Rough figures, taken from calculations and perturbed at random

At the approximate DFT-HSE06 level, Ca on Al's site next to interstitial H in wurtzite AlN in P63mc shows a complex binding energy for n-type limit, EF = Ec (energy cost of separating the pair) of 0.01 eV.
At the approximate DFT-HSE06 level, S on O's site next to interstitial O in alpha-quartz SiO2 in P3221 (remark: S_O–O_i(+2) has rearranged away from the named sites; the host may rearrange around S_O–O_i(+2); S_O(+2) may not be converged; the host may rearrange around S_O(+2)) shows a complex binding energy for p-type limit, EF = Ev (energy cost of separating the pair) of 3.31 eV.
According to approximate DFT-HSE06, C on Si's site next to interstitial Co in diamond cubic Si in Fd-3m has a complex binding energy for n-type limit, EF = Ec (energy cost of separating the pair) of 0.75 eV.
According to approximate DFT-HSE06, the (Se(As) + Ga(As)) complex in zinc-blende AsGa (remark: at or just beyond a band edge in HSE06) has a (1+/2+) CTL above the VBM of 0.18 eV.
At the approximate DFT-HSE06 level, the (Mg(Hf) + La(Hf)) complex in m-HfO₂ shows a complex binding energy for EF = Ev + Eg/2 (energy cost of separating the pair) of -0.06 eV.
According to approximate DFT-HSE06, the (Ti(Zr) + Mg(Zr)) complex in baddeleyite (O₂Zr) has a complex binding energy for (Mg(Zr)–Ti(Zr))²⁻ formed from Mg(Zr)²⁻ + Ti(Zr)⁰ (energy cost of separating the pair) of 0.1 eV.
According to approximate DFT-HSE06, the (V(Si) + F(O)) complex in HfO₄Si in I4₁/amd (remark: the host may rearrange around F_O–v_Si(0); F_O–v_Si can rearrange into a lower defect; v_Si(0) can rearrange into a lower defect; v_Si can rearrange into a lower defect) has a complex binding energy for neutral pair from neutral constituents (energy cost of separating the pair) of 6.65 eV.
According to approximate DFT-HSE06, the (V(N) + Mg(Si)) complex in beta-N₄Si₃ in P6₃/m has a (3-/2-) CTL above the VBM of 4.4 eV.
According to approximate DFT-HSE06, the (V(O) + B(Be)) complex in alpha-BeO (remark: B_Be–v_O can rearrange into a lower defect) has a (1+/3+) CTL below the CBM of 6.41 eV.
At the approximate DFT-HSE06 level, the (S(P) + N(P)) complex in ZB InP shows a complex binding energy for neutral pair from neutral constituents (energy cost of separating the pair) of -0.07 eV.
According to approximate DFT-HSE06, the (Hᵢ + V(Sc)) complex in C-type O₃Sc₂ has a complex binding energy for EF = Ev + Eg/2 (energy cost of separating the pair) of 1.93 eV.
At the approximate DFT-HSE06 level, interstitial C next to interstitial H in 4H-SiC in P63mc shows a complex binding energy for (Cᵢ–Hᵢ)¹⁺ formed from Cᵢ⁰ + Hᵢ¹⁺ (energy cost of separating the pair) of 3.39 eV.
According to approximate DFT-r2SCAN, migration of the molybdenum interstitial in bulk 2H-S₂W (q = 0) (remark: r2SCAN's barrier changed by -0.24 eV from the smaller supercell to the larger, so it may not be converged in the cell's size; In r2SCAN, at the lowest form or the saddle, the supercell's whole layers have slid past each other by 0.3 Å, which one atom in a real crystal can't cause, so the real barrier may differ) has an energy barrier for migration within the (0 0 1) plane of 0.36 eV.
According to approximate DFT-HSE06, the (V(O) + V(Al)) complex in α-Al₂O₃ (remark: v_Al can rearrange into a lower defect) has a complex binding energy for (V(Al)–V(O))¹⁻ formed from V(Al)³⁻ + V(O)²⁺ (energy cost of separating the pair) of 3.1 eV.
At the approximate DFT-HSE06 level, migration of the chlorine interstitial in zinc-blende BN (q = +1) shows a three-dimensional migration energy of 2.5 eV.
At the approximate DFT-HSE06 level, S on P's site next to Te on P's site in zinc-blende GaP in F-43m (remark: the host may rearrange around S_P–Te_P(0)) shows a (0/2+) CTL above the VBM of 2.08 eV.